## amorphous SiO2/HfO2 with a dipole layer of Sn oxide (10.9×10¹⁴ cations/cm²)
ML-DFT (r2SCAN) results
remark: a learned potential made the glass; this method failed a lab check; the HfO2 is largely crystalline
shift in threshold voltage: -0.016 V

## TiAl3(001) [I4/mmm]/InP(111)A [F-43m] junction, lattice match 3
ML-r2SCAN+rVV10 results
remark: this method failed a lab check
work per unit area to separate the interface into two free surfaces: 2.43 J/m²

## Ga0.12As0.28S0.6 glass
ML-r2SCAN+D3 results
remark: a learned potential made the glass
predicted bandgap energy with band tails omitted: 1.86 eV

## KF(100) [Fm-3m]/RbDyO2(0001) [R-3m] stack, lattice match 2
ML-r2SCAN+rVV10 with HSE06 band edges results
remark: 4f levels left out
valence band offset ΔE_v (positive if lower in RbDyO2): -5.46 eV

## (11-20)-oriented Ca3Pd2 surface (R-3)
ML-DFT (r2SCAN) results
surface energy σ: 0.72 J/m²

## Tm3La13O24 (P1)
ML-DFT (r2SCAN) results
ΔH_f: -3.75 eV per atom

## ordered Ta0.5Nb0.5Al2Pt9 (R3m)
ML-DFT (r2SCAN) results
modulus of rigidity: 101 GPa

## Zn3BeB6O13 (R3m), 300 K
ML-DFT (r2SCAN) results
k_L (no isotope scattering): 21.6 W/(m·K)

## (110)-oriented AgCa2InO4 surface (I-42m), from the bulk band edges
ML-r2SCAN+rVV10 results
ionisation energy: 4.57 eV

## amorphous B44Mg26In22Zr8 oxynitride with 19% N
ML-r2SCAN with HSE06's shift results
remark: a learned potential made the glass; this method failed a lab check
predicted Tauc optical gap: 3.90 eV

## CsGeTaS5 (P-1)
ML-DFT (r2SCAN) results
bulk modulus K: 17.0 GPa

## RhTe/Si(001) interface, with Sc segregated at the interface
ML-DFT (r2SCAN) results
interfacial energy: -0.55 J/m²

## SmRh(100) [Pm-3m]/BAs(110) [F-43m]
ML-r2SCAN+rVV10 with HSE06 band edges results
remark: this method failed a lab check; 4f levels left out
n-type Schottky barrier: 1.34 eV

## AlSiB4As3 (Imm2)
ML-r2SCAN+rVV10 results
ΔH_f: -0.12 eV per atom

## Hf3Tl on amorphous Al2O3
ML-DFT (r2SCAN) results
remark: a learned potential made the glass; this method failed a lab check
metal gate effective work function: 3.76 eV

## Ho2OSF2 (P6_3/m)
ML-DFT (r2SCAN) results
CBM effective mass: 1.60 m₀

## In0.3125Al0.6875As/In0.6875Al0.3125As on InP(001)
ML-HSE06 + spin-orbit coupling results
remark: this method failed a lab check
conduction band offset ΔE_c (positive if lower in In0.3125Al0.6875As): -0.53 eV

## 1L SnO contacted by Sc(0001)
ML-r2SCAN+rVV10 with HSE06 band edges results
remark: this method failed a lab check
n-type Schottky barrier: 1.61 eV

## NbIr3(110) [Pm-3m]/Au(111) [Fm-3m] junction
ML-r2SCAN+rVV10 results
remark: this method failed a lab check
work per unit area to separate the interface into two free surfaces: 3.47 J/m²

## In2O3 (Ia-3), Cl_{O}
ML-hybrid DFT (HSE06) results
remark: further charges may be stable
(0/+1) CTL above the VBM: 2.60 eV

## La(SiN2)F (Cmcm)
ML-DFT (r2SCAN) results
electronic part of the relative permittivity at the r²SCAN level: 4.56

## La2Ru3Ga4 (Fmmm)
ML-DFT (r2SCAN) results
ΔH_f: -0.51 eV per atom

## In2GeSe (I-42d)
ML-DFT (PBEsol) results
bulk modulus K: 47.3 GPa

## LaIrGeP (P4/nmm)
ML-DFT (r2SCAN) results
plasma energy: 3.63 eV

## La3NiAlS7 (P63)
ML-DFT (r2SCAN) results
ΔH_f: -1.95 eV per atom

## Ba3PbN (Pm-3m)
ML-DFT (r2SCAN) results
orientation-averaged linear expansion coefficient α(300 K): 15.8 ppm/°C

## amorphous Sn39Se27Hf26In8 oxide
ML-r2SCAN with HSE06's shift results
remark: a learned potential made the glass; this method failed a lab check
predicted Tauc optical gap: 3.66 eV

## 1L ZrS2 contacted by Mo(100)
ML-r2SCAN+rVV10 with HSE06 band edges results
remark: this method failed a lab check
n-type Schottky barrier: 0.57 eV

## CdMoTeO6 (P-42_1m), H_{i}
ML-hybrid DFT (HSE06) results
remark: further charges may be stable
(0/+1) CTL above the VBM: 3.00 eV

## Y0.5Bi0.5InO3/CaSnO3 heterojunction on a (001) NdScO3 substrate
an ML model of a dielectric-dependent hybrid + spin-orbit coupling results
remark: this method failed a lab check
conduction band offset ΔE_c (positive if lower in Y0.5Bi0.5InO3): -1.07 eV

## ReB2/c-BN(001) interface
ML-DFT (r2SCAN) results
interfacial energy: 4.85 J/m²

## AcBr3(10-10) [P6_3/m]/CaMg2N2(0001) [P-3m1] junction
ML-r2SCAN+rVV10 results
remark: this method failed a lab check
work per unit area to separate the interface into two free surfaces: 0.20 J/m²